{"compound": "Zn2As2P2S3O19", "space_group": "Fmm2", "method": "ML-DFT-r2SCAN", "electronic permittivity": 2.83}
{"compound": "Al₂Pb₂Si₂O₉", "space_group": "Pbcn, #60", "method": "ML-DFT-HSE06", "electronic permittivity": 3.46}
{"compound": "Lu₃Gd₅O₁₂", "space_group": "I2₁2₁2₁, #24", "method": "ML-DFT-r2SCAN", "electronic permittivity": 3.95}
{"compound": "Sr₅As₃O₁₂F", "space_group": "Pa-3, #205", "method": "ML-DFT-r2SCAN", "electronic permittivity": 2.89}